A fitted model's guesses for materials that may not exist.

| Formula | Theory | Remark | Work of separation [J/m²] |
|---|---|---|---|
| cubic hafnium nitride (100)/tetragonal TaMoN(001) interface | ML-r²SCAN+rVV10 | this method failed a lab check | 3.03 |
| Fm-3m Cs2PtCl6(111) on I-43d Bi4Ge3O12(110) | ML-r²SCAN+rVV10 | this method failed a lab check | 0.28 |
| C2/c Y2SiO5(20-1) on P4mm BaTiO3(110), fit 2 | ML-r²SCAN+rVV10 | this method failed a lab check | 1.58 |
| rhombohedral diyttrium carbide (0001)/cubic boron arsenide (110) interface | ML-r²SCAN+rVV10 | this method failed a lab check | 2.60 |
| R-3 BaSnF6(10-10) on F-43m InSb(110) | ML-r²SCAN+rVV10 | this method failed a lab check | 0.33 |
| tetragonal SrTiN2(001)/hexagonal tantalum diboride (10-11) interface, fit 2 | ML-r²SCAN+rVV10 | this method failed a lab check | 1.03 |
| tetragonal titanium diantimonide (101)/rhombohedral cesium oxide (0001) interface | ML-r²SCAN+rVV10 | this method failed a lab check | 0.46 |
| cubic barium oxide (100)/monoclinic tantalum oxynitride (100) interface | ML-r²SCAN+rVV10 | this method failed a lab check | 0.65 |